Estimated by a model fitted to DFT

estimated HSE06 predicts that Si at a site normally held by C and one I atom in place of a host C atom side by side in 4H-SiC (remark: shallow levels aren't counted) has a +3/+2 ionization level above the VBM of 1.87 eV. ML-HSE06 gives a complex of a Zr_Y substitution and interstitial Fe in bixbyite Y2O3 (remark: shallow levels aren't counted) a E(+3/+2) − E_VBM of 1.92 eV. ML-predicted HSE06 predicts that one Li atom in an interstitial position and an empty Zn lattice site on neighbouring sites in wurtzite ZnO [P63mc] (remark: shallow levels aren't counted) has a ε(0/-1) referenced to the valence band edge of 0.41 eV. ML-HSE06 predicts that a nearest-neighbor pair of Si at a Mo site and Al on the Mo site in 2H-MoS2 [P63/mmc] (remark: shallow levels aren't counted) has a ε(-1/-2) above the valence band maximum of 0.46 eV. ML-predicted HSE06 gives a complex of B substituting for Al and interstitial Be in wurtzite AlN [P63mc] (remark: shallow levels aren't counted) a transition level above valence band (+2/0) of 3.8 eV. ML-HSE06 gives substitutional Zr on the Ca sublattice beside an Y atom occupying a Ca site in fluorite CaF2 (remark: shallow levels aren't counted) a +3/+2 level relative to the VBM of 6.25 eV. estimated HSE06 gives Ni on Hf's site next to W on Hf's site in monoclinic HfO2 (remark: shallow levels aren't counted) a -2/-3 thermodynamic level (from VBM) of 5.11 eV. estimated HSE06 gives a nearest-neighbor pair of a Ti_C substitution and a Mg_C substitution in cubic diamond (C) (remark: shallow levels aren't counted) a location of ε(0/-1) above the valence band edge of 3.8 eV. estimated HSE06 predicts that the nearest-neighbour configuration of Li on the Zr sublattice and Ga substituting for Hf in Hf0.5Zr0.5O2 in hafnia's polar orthorhombic form, with Hf and Zr in alternate (001) planes (remark: shallow levels aren't counted) has a (0/-1) level measured from the valence band maximum of 1.15 eV. estimated HSE06 gives the As_Ge-Ba_Ge complex in diamond-cubic Ge [Fd-3m] (remark: shallow levels aren't counted) a (0/-1) level measured from the valence band maximum of 0.44 eV. estimated HSE06 predicts that Be in place of one Sn atom next to a H_i interstitial in litharge-type SnO (remark: shallow levels aren't counted) has a ε(0/-1) above the valence band maximum of 0.16 eV. ML-estimated HSE06 predicts that the nearest-neighbour configuration of one B atom in place of a host Ga atom and one Be atom in place of a host In atom in InGaZnO4 [P2/m] (an ordered alloy) (remark: shallow levels aren't counted) has a transition level above valence band (0/-1) of 0.97 eV.